Crystal; Symmetry; Method; Result
La2W3O12; Pbcn; ML-HSE06, on the structure from r2SCAN+U; electronic part of the relative permittivity (εel) 2.6
SrCrSbPbSe6; C2; ML-hybrid DFT (HSE06); electronic part of the relative permittivity (εel) 10
ordered CdSn0.5Si0.5As2; I-4; ML-DFT (r2SCAN); r2SCAN electronic dielectric constant 13
MgNi2SnGe3O10; P-421m; ML-DFT (r2SCAN); electronic part of the relative permittivity (εel) 4.1
LiBiO2; C2/c; ML-hybrid DFT (HSE06); electronic part of the relative permittivity (εel) 4.9
ordered Ba0.25Ca0.75O; Pm-3m; ML-DFT (r2SCAN); electronic part of the relative permittivity (εel) 3.8
Al2Cr2FeGeO8; P4122; ML-r2SCAN+U and HSE06; electronic part of the relative permittivity (εel) 4.0
Y2W4S15; C2/m; ML-hybrid DFT (HSE06); electronic part of the relative permittivity (εel) 5.6
NaGaO2; R-3m; ML-r2SCANh; electronic part of the relative permittivity (εel) 3.2
Na5YW4O16; I41/a; ML-hybrid DFT (HSE06); electronic part of the relative permittivity (εel) 2.9
Y3Sc3AlGaO12; Cmc21; ML-DFT (r2SCAN); electronic part of the relative permittivity (εel) 4.0
ZnPtF6; R-3; ML-r2SCAN+U and HSE06; electronic part of the relative permittivity (εel) 2.8
Cu3Sc4P6O24; P1; ML-r2SCAN+U and HSE06; electronic part of the relative permittivity (εel) 3.1
GeSe; R3m; ML-r2SCAN and r2SCAN+rVV10; electronic part of the relative permittivity (εel) 26
Pu3PoPb2O12; I41/amd; ML-r2SCAN+U and HSE06; electronic part of the relative permittivity (εel) 5.9
CaVFeBO6; C2; ML-hybrid DFT (HSE06); electronic part of the relative permittivity (εel) 4.3
Fe4SnGe2O11; P-1; ML-DFT (r2SCAN); r2SCAN electronic dielectric constant 4.9
ordered Cs0.5K0.5BF4; R-3m; ML-hybrid DFT (HSE06); electronic part of the relative permittivity (εel) 1.9
C8H6Cl2LiN2O5; P-1; ML-r2SCAN and r2SCAN+rVV10; electronic part of the relative permittivity (εel) 3.2
Ba3MoO6; R-3; ML-DFT (r2SCAN); r2SCAN electronic dielectric constant 4.1
CuAsSiTe4; I-4; ML-r2SCAN and r2SCAN+rVV10; electronic part of the relative permittivity (εel) 16
ScIrSbO6; P-31c; ML-hybrid DFT (HSE06); electronic part of the relative permittivity (εel) 5.6
Ca2Br3F13; P-1; ML-PBE0; electronic part of the relative permittivity (εel) 2.2
NdGdWO6; P-31c; ML-hybrid DFT (HSE06); electronic part of the relative permittivity (εel) 4.2
K2MnBr6; Fm-3m; ML-hybrid DFT (HSE06); electronic part of the relative permittivity (εel) 4.5
Y3GeO5(OH)3; P21/m; ML-DFT (r2SCAN); electronic part of the relative permittivity (εel) 3.4
CsKAlInSe4; P1; ML-hybrid DFT (HSE06); electronic part of the relative permittivity (εel) 4.3
Pr9Tc4Ru3O24; P-1; ML-hybrid DFT (HSE06); electronic part of the relative permittivity (εel) 6.3
V2AsO6; Pc; ML-HSE06, on the structure from r2SCAN+U; electronic part of the relative permittivity (εel) 5.7
pyrochlore gadolinium zirconate; -; ML-r2SCANh; electronic part of the relative permittivity (εel) 4.2
ZnCo3O7; R-3; ML-DFT (r2SCAN); electronic part of the relative permittivity (εel) 10
CsSbCl4; C2/m; ML-hybrid DFT (HSE06); electronic part of the relative permittivity (εel) 3.2